A fitted model's guesses for real and hypothetical materials (not simulated directly)

Ru4Rh7Pt in P-1 by ML-r2SCAN meta-GGA -> cohesive energy Ec 5.8 eV/atom
Bi2GeO5 in C2/c, #15 by ML-r2SCAN meta-GGA -> cohesive energy Ec 4.3 eV/atom